{"formula": "Sr2YSbO6", "sg": "Fm-3m, #225", "xc": "ML-HSE06 with spin-orbit coupling where it matters, over all directions", "electron effective mass m* [m_0]": 0.39}
{"formula": "amorphous Ga35Ge27Te38", "xc": "ML-r2SCAN with HSE06's shift", "remark": "a learned potential made the glass; this method failed a lab check", "estimated Tauc gap [eV]": 0.73}
{"formula": "CdMgTe (Cd fraction 0.25)/ZnCdTe (Zn fraction 0.1875) interface on ZnTe(001)", "xc": "ML-HSE06 + SOC", "remark": "this method failed a lab check", "VBM of Cd0.25Mg0.75Te relative to Zn0.1875Cd0.8125Te [eV]": -0.54}
{"formula": "amorphous 40.3In2O3-27.7Ga2O3-21.8ZnO-10.1HfO2 (mol%)", "xc": "ML-r2SCAN+rVV10", "remark": "a learned potential made the glass", "elastic modulus (E) [GPa]": 111}